Estimated by a model fitted to DFT

When the V_Zn defect next to S at a site normally held by O in crystalline InGaZnO4, with Ga and Zn ordered in rows is calculated with estimated HSE06 (remark: shallow levels aren't counted), the 0/-2 thermodynamic level below the CBM is 0.71 eV.